Surrogate-model predictions

| crystal | functional | remark | work of interfacial separation [J/m^2] |
|---|---|---|---|
| Pmc21 InGaN2(110) [wurtzite (10-10)] on R-3m RbLuO2(10-14) | ML-r2SCAN+rVV10 | - | 0.97 |
| TaIr₃(110) (Pm3̄m) deposited on WSi₂(001) (I4/mmm) | ML-r2SCAN+rVV10 | - | 5.18 |
| ThTe(110) (Pm3̄m) deposited on Nb₂AlC(101̄0) (P6₃/mmc) | ML-r2SCAN+rVV10 | - | 1.88 |
| BaSnO₃(110) (Pm3̄m) deposited on Pb₃O₄(100) (Pbam) | ML-r2SCAN+rVV10 | - | 1.28 |
| Pm-3m ScPd3(100) on Fm-3m Pd(111) | ML-r2SCAN+rVV10 | - | 4.25 |
| SrMg(110) (Pm3̄m) deposited on TaSe₃(001) (P2₁/m) | ML-r2SCAN+rVV10 | - | 1.8 |
| SnS₂(0001) (P3̄m1) deposited on Te(101̄0) (P3₁21) | ML-r2SCAN+rVV10 | - | 0.23 |
| Au(110) (Fm3̄m) deposited on NbTe₄(110) (P4/mcc) | ML-r2SCAN+rVV10 | - | 0.96 |
| Pb₃O₄(110) (Pbam) deposited on InP(110) (F4̄3m) | ML-r2SCAN+rVV10 | - | 0.57 |
| Fm-3m Ag(110) on Fm-3m Pt(111) | ML-r2SCAN+rVV10 | - | 2.82 |
| NiB(111) (Cmcm) deposited on Gd₂BiO₂(001) (I4/mmm) | ML-r2SCAN+rVV10 | - | 2.63 |
| Nb₃B₄(001) (Immm) deposited on In₆WO₁₂(123̄1̄) (R3̄) | ML-r2SCAN+rVV10 | this method failed a lab check: work of separation | 3.35 |